Estimated by a model fitted to DFT

We ran ML-estimated r2SCAN+rVV10 on tetragonal niobium phosphide (101) covered by tetragonal SrGa4(112) and found that its interfacial work of separation is 1.97 J/m^2.
When hexagonal titanium(0001) covered by cubic YNi2(100) is calculated with ML-estimated r2SCAN+rVV10, the interfacial work of separation is 3.94 J/m^2.
When cubic zinc gallate (100) covered by tetragonal AlInP2(100) [zincblende (110)] is calculated with ML-estimated r2SCAN+rVV10, the interfacial work of separation is 2.6 J/m^2.
When orthorhombic indium(I) iodide (001) covered by orthorhombic ScAlN2(010) [wurtzite (10-10)] is calculated with ML-estimated r2SCAN+rVV10, the interfacial work of separation is 1.19 J/m^2.